# Surrogate-model predictions for real and hypothetical materials (not calculations)

When Al₂HgSe₄ (No. 111) is calculated with ML-DFT (r2SCAN), the electron band mass is 0.203 mₑ.

When C10H22I6Ga2Se2 (P-1) is calculated with ML-r2SCAN+rVV10, the electron band mass is 1.88 mₑ.

When MoW₈Al₇O₃₂ (No. 8) is calculated with ML-r2SCAN+U, the electron band mass is 5.0 mₑ.

We ran ML-r2SCAN+U on YCoB₂O₆ (No. 5) and found that its electron band mass is 11.1 mₑ.

We ran ML-DFT (r2SCAN) on Ga₉Sb₇Se₉ (No. 156) and found that its electron band mass is 0.229 mₑ.

When SrSCl (No. 71) is calculated with ML-r2SCAN+rVV10, the electron band mass is 0.82 mₑ.

When Ra2SrTeO6 (Fm-3m) is calculated with ML-DFT (r2SCAN), the electron band mass is 0.39 mₑ.

We ran ML-DFT (r2SCAN) on SrPt2S4 (P21/m) and found that its electron band mass is 0.69 mₑ.

We ran ML-r2SCAN+rVV10 on titanium(IV) sulfate (Ti(SO₄)₂) (No. 12) and found that its electron band mass is 2.9 mₑ.

When BiTl₉Te₆ (No. 87) is calculated with ML-r2SCAN+rVV10, without spin-orbit coupling, over all directions, the electron band mass is 0.190 mₑ.

When SnSe (Pnma) is calculated with ML-HSE06 with spin-orbit coupling where it matters, the electron band mass is 0.224 mₑ.

We ran ML-DFT (r2SCAN) on BaGe3S4 (Pm) and found that its electron band mass is 0.45 mₑ.

We ran ML-DFT (r2SCAN) on strontium hafnium sulfide (SrHfS₃) (No. 12) and found that its electron band mass is 0.57 mₑ.

When CoTlLi₂O₄ (No. 121) is calculated with ML-r2SCAN+U, the electron band mass is 0.50 mₑ.

We ran ML-DFT (r2SCAN) on Ta₃IrLa₂O₁₂ (No. 162) and found that its electron band mass is 3.7 mₑ.

We ran ML-DFT (r2SCAN) on Ba3Bi2WO9 (P-3c1) and found that its electron band mass is 0.98 mₑ.